| Compound | Method | Remark | Barrier height ΦBn [eV] |
|---|---|---|---|
| ScB12 on ZnO(000-1) | ML-r2SCAN with HSE06 band edges | this method failed a lab check | -0.13 |